Surrogate-model predictions

HfO2 (Pca21), interstitial Co next to interstitial H | ML-predicted HSE06 hybrid DFT | pair binding energy ((Co_i-H_i)′′ from Co_i′ + H_i′, positive = bound) 0.37 eV